Surrogate-model predictions

| Crystal | Symmetry | Case | Theory | Stabilization energy of the pair in Li_Al(0) + Zr_Al(+1) → Li_Al–Zr_Al(+1) [eV] |
|---|---|---|---|---|
| α-Al2O3 | R-3c | lithium replacing an aluminum atom paired with a zirconium atom occupying an aluminum site | ML-estimated HSE06 | 0.61 |